Surrogate-model predictions

At the estimated HSE06 level, a nearest-neighbor pair of Ca replacing a Hf atom and a Be_Hf substitution in monoclinic HfO2 (P21/c) shows a binding energy (positive if they attract) (between neutral defects) of 1.64 eV.